Estimated by a model fitted to DFT

[ML-HSE06] 4H-SiC, Cl interstitial and substitutional Ti on the Si site on neighbouring sites: binding energy (attraction positive) for Ti_Si(-1) + Cl_i(+1) → Ti_Si–Cl_i(0) = 1.59 eV
[estimated HSE06] HfO2 in Pca21, interstitial N atom and one Ni atom in place of a host Hf atom side by side: binding energy of the pair in charge state +3 = 2.16 eV